Machine-learning estimates, not calculations

C on the Ge site paired with Te on the Ge site in diamond-cubic Ge was studied in ML-estimated HSE06 (remark: shallow levels aren't counted), where its distance of the +2/+1 level below the conduction band equals 0.38 eV.

A single Re atom replacing Sn adjacent to Mo on the Sn sublattice in alpha-SnO (P4/nmm) was studied in ML-HSE06 (remark: shallow levels aren't counted), where its charge transition level (+3/+2) below the conduction band minimum equals 0.4 eV.

Within estimated HSE06, Ag on Si's site next to Si on N's site in beta-Si3N4 (P63/m) (remark: shallow levels aren't counted) is found to have a transition level below conduction band (0/-1) of 2.74 eV.

A Cl_N substitution next to substitutional Te on the N sublattice in wurtzite AlN (P63mc) was studied in estimated HSE06 (remark: shallow levels aren't counted), where its transition level below conduction band (0/-1) equals 0.06 eV.

One Ta atom in place of a host W atom and substitutional Ti on the W site on neighbouring sites in bulk 2H-WSe2 was studied in ML-predicted HSE06 (remark: shallow levels aren't counted), where its E_C − ε(0/-1) equals 1.32 eV.

Within ML-HSE06, Lu on Hf's site next to interstitial O in HfSiO4 (I41/amd) (remark: shallow levels aren't counted) is found to have a depth of the -1/-3 level below the CBM of 3.69 eV.

Within ML-estimated HSE06, the Cr interstitial adjacent to substitutional La on the Zn site in wurtzite ZnO (P63mc) (remark: shallow levels aren't counted) is found to have a E_C − ε(+4/+3) of 2.39 eV.

Within ML-estimated HSE06, the nearest-neighbour configuration of the As_Ca substitutional defect and La occupying one Ca site in fluorite CaF2 (remark: shallow levels aren't counted) is found to have a distance of the 0/-2 level below the conduction band of 1.96 eV.

A vacancy of O next to interstitial Cu in α-quartz SiO2 was studied in ML-estimated HSE06 (remark: shallow levels aren't counted), where its transition level below conduction band (+1/0) equals 2.25 eV.

A complex of substitutional Fe on the Mg sublattice and Ti at a Mg site in rock-salt MgO was studied in ML-estimated HSE06 (remark: shallow levels aren't counted), where its +3/+2 level below the conduction band minimum equals 4.12 eV.

One Fe atom in an interstitial position paired with the Ga-on-Sb substitution at nearest-neighbour distance in zinc-blende GaSb was studied in ML-predicted HSE06 (remark: shallow levels aren't counted), where its ε(0/-1) measured down from the conduction band edge equals 0.48 eV.

Within ML-predicted HSE06, the Zn_Ga-Mn_i pair in beta-Ga2O3 (C2/m) (remark: shallow levels aren't counted) is found to have an energy of the 0/-1 transition below the conduction band bottom of 0.14 eV.

Within surrogate HSE06, a single N interstitial paired with one Be atom in an interstitial position at nearest-neighbour distance in alpha-GaN (remark: shallow levels aren't counted) is found to have a +3/+2 level below the conduction band minimum of 3.06 eV.

The nearest-neighbour configuration of the O_N substitutional defect and Ni at a site normally held by Si in orthorhombic Si2N2O was studied in ML-estimated HSE06 (remark: shallow levels aren't counted), where its energy of the -1/-2 transition below the conduction band bottom equals 1.2 eV.

Within ML-HSE06, one Ge atom in place of a host Mo atom adjacent to substitutional Nb on the Mo site in bulk 2H-MoS2 (remark: shallow levels aren't counted) is found to have a transition level below conduction band (-1/-2) of 0.78 eV.

Within ML-predicted HSE06, C on the Sn sublattice with a single O atom replacing Sn as its nearest neighbour in rutile SnO2 (P42/mnm) (remark: shallow levels aren't counted) is found to have a depth of the -1/-2 level below the CBM of 0.07 eV.

The F_O-Cu_i pair in monoclinic HfO2 was studied in ML-predicted HSE06 (remark: shallow levels aren't counted), where its 0/-2 thermodynamic level below the CBM equals 0.32 eV.

Within ML-HSE06, substitutional Sn on the In site in the first coordination shell of F substituting for P in zinc-blende InP (remark: shallow levels aren't counted) is found to have a E_C − ε(+1/0) of 0.1 eV.

Si replacing a Cd atom next to a Cu atom at an interstitial site in zinc-blende CdTe was studied in surrogate HSE06 (remark: shallow levels aren't counted), where its E_C − ε(+3/+1) equals 0.69 eV.

A complex of a Li interstitial and an O atom at an interstitial site in zinc-blende BN was studied in ML-predicted HSE06 (remark: shallow levels aren't counted), where its charge transition level (+1/-1) below the conduction band minimum equals 2.34 eV.

Within ML-estimated HSE06, Sr on the La sublattice directly beside one Ni atom in an interstitial position in A-La2O3 (remark: shallow levels aren't counted) is found to have a 0/-1 thermodynamic level below the CBM of 2.24 eV.

Within estimated HSE06, the Cr_i defect directly beside the Cu-on-Hf substitution in HfZrO4 (Pc) (an ordered alloy) (remark: shallow levels aren't counted) is found to have a CBM-referenced depth of ε(0/-1) of 2.5 eV.

A nearest-neighbor pair of a La_Ti substitution and silver substituting for titanium in rutile TiO2 (P42/mnm) was studied in estimated HSE06 (remark: shallow levels aren't counted), where its charge transition level (0/-1) below the conduction band minimum equals 2.78 eV.